{"compound": "InAs1−xPx (x = 0.9375)–In0.5625Ga0.4375As0.125Sb0.875 heterointerface on a (001) InAs substrate", "method": "ML-HSE06 with spin–orbit coupling", "remark": "this method failed a lab check", "band offset VBM(InAs0.0625P0.9375) − VBM(In0.5625Ga0.4375As0.125Sb0.875) [eV]": -0.94}